Surrogate-model predictions

{"formula": "B1 LiF(100) on a cubic SrSe(100) substrate", "xc": "surrogate r2SCAN+rVV10", "W_sep [J/m²]": 0.33}
{"formula": "P63/mmc Mg(0001) on Pm-3m TmMg(100)", "xc": "surrogate r2SCAN+rVV10", "W_sep [J/m²]": 1.71}
{"formula": "tetragonal VNi₃(101) on a tetragonal Th₂N₂Te(101) substrate", "xc": "surrogate r2SCAN+rVV10", "remark": "this method failed a lab check: work of separation", "W_sep [J/m²]": 2.38}
{"formula": "Fm-3m ScSe(100) on P4/nmm WO3(001)", "xc": "surrogate r2SCAN+rVV10", "remark": "this method failed a lab check: work of separation", "W_sep [J/m²]": 1.35}
{"formula": "orthorhombic Cu₃Sn(001) on a rutile-type RuO₂(101) substrate", "xc": "surrogate r2SCAN+rVV10", "W_sep [J/m²]": 1.42}
{"formula": "hexagonal NbN(101̄2) on a cubic ZnSe(110) substrate", "xc": "surrogate r2SCAN+rVV10", "remark": "this method failed a lab check: work of separation", "W_sep [J/m²]": 2.31}
{"formula": "Fd-3m YNi2(110) on R-3m RbSmS2(10-14)", "xc": "surrogate r2SCAN+rVV10", "remark": "this method failed a lab check: work of separation", "W_sep [J/m²]": 1.59}
{"formula": "monoclinic Co₂Al₉(001) on a tetragonal HgI₂(001) substrate", "xc": "surrogate r2SCAN+rVV10", "remark": "this method failed a lab check: work of separation", "W_sep [J/m²]": 0.93}
{"formula": "CsCl-type YAg(110) on a tetragonal Pd₄S(100) substrate", "xc": "surrogate r2SCAN+rVV10", "W_sep [J/m²]": 3.76}
{"formula": "tetragonal CoPt(100) on a FeB-type TiB(210) substrate", "xc": "surrogate r2SCAN+rVV10", "W_sep [J/m²]": 4.69}
{"formula": "Ni(001) on a LiGaO₂(100) substrate", "xc": "surrogate r2SCAN+rVV10", "remark": "this method failed a lab check: a work of adhesion's change between two substrates", "W_sep [J/m²]": 2.2}
{"formula": "body-centered cubic Li(110) on a trigonal BaMg₂Sb₂(0001) substrate", "xc": "surrogate r2SCAN+rVV10", "remark": "this method failed a lab check: work of separation", "W_sep [J/m²]": 0.96}
{"formula": "sulvanite-type Cu₃VSe₄(110) on an ε-GaSe(0001) substrate", "xc": "surrogate r2SCAN+rVV10", "W_sep [J/m²]": 0.35}
{"formula": "cubic PbF₂(111) on a cubic Li₂Te(111) substrate", "xc": "surrogate r2SCAN+rVV10", "W_sep [J/m²]": 0.55}
{"formula": "P-6m2 WC(11-20) on I41md NbAs(001)", "xc": "surrogate r2SCAN+rVV10", "W_sep [J/m²]": 4.77}
{"formula": "F-43m InSb(111)A on P-421m BaTe3(101)", "xc": "surrogate r2SCAN+rVV10", "W_sep [J/m²]": 0.49}